Note: every value here is a machine-learned estimate of the named method's result; none was calculated or measured. Some random noise has been added.

In this work, the bulk-to-interface segregation energy for the Al interstitial at the buried interface of Ni3Ge (Cu3Au type)-covered Si(111) (remark: an idealized interface) at the surrogate r²SCAN level is about -2.64 eV.
Here the segregation energy (best interface site versus semiconductor bulk, negative values favour pile-up) for C at a site normally held by Si at the interface between Gd and SiGe(001) (remark: an idealized interface) is given by surrogate r²SCAN as -2.5 eV.
If surrogate r²SCAN is used for the Ni2B/Si(111) interface with an extra vanadium atom between lattice sites (remark: an idealized interface), the resulting bulk-to-interface segregation energy is -1.8 eV.
We report the surrogate r²SCAN segregation energy (best interface site versus semiconductor bulk, negative values favour pile-up) for interstitial Al at the interface that Si(110) forms with IrGa (remark: an idealized interface) as -3.2 eV.
With surrogate r²SCAN, the minimum segregation energy (interface minus semiconductor interior, at the most favourable site) for interstitial Pt at the boundary between Ge(001) and a film of amorphous SiO2 (remark: an idealized interface; a learned potential made the glass) is -1.12 eV.
For the energy of segregation (dopant at the optimal interface site minus dopant in the semiconductor) for an interstitial Ti atom at the interface of NiSi2 on SiGe(001) (remark: an idealized interface), the surrogate r²SCAN value is -2.50 eV.
Checked the surrogate r²SCAN segregation energy (best interface site versus semiconductor bulk, negative values favour pile-up) for one F atom in an interstitial position at the boundary between Ge(110) and a film of PtSi (remark: an idealized interface) and got -0.8 eV.
Turning to substitutional B at the RuZn3/Si(001) interface (remark: an idealized interface), the surrogate r²SCAN bulk-to-interface transfer energy (dopant energy at the best interface site minus that in the semiconductor) amounts to -1.2 eV.
In the surrogate r²SCAN description of the F interstitial at the interface of Si(001) with an overlayer of Y5Ge3 (Mn5Si3 type) (remark: an idealized interface), the best-site segregation energy is about -1.6 eV.
